Estimates, from a fitted model

For each compound: ML-estimated volume per atom V₀ [Å³]; ML-estimated compression modulus [GPa]
LaYRhP₂: 21 93
NbOGe: 14.0 162
SiWV₃O₁₁: 12.7 80
CuH3C4IBr0.9Cl0.1N2: 15.8 13.1
SrSO₃ (strontium sulphite): 14.3 57
Tb₂ZnTe₄ (space group Pnma): 32 41.2
MnH₉C₃O₄Br₂: 11.9 16.0
Hg₃B₆Pd₈: 12.9 159